formula & functional & remark & electron barrier height [eV] \\
\hline
1L-α-In2Se3 (tetrahedral In down) on a Mo(111) electrode & ML-r²SCAN+rVV10 with HSE06 band edges & this method failed a lab check & 0.39 \\
monolayer ZrNCl on Co(10-10) & ML-r²SCAN+rVV10 with HSE06 band edges & this method failed a lab check & 0.12 \\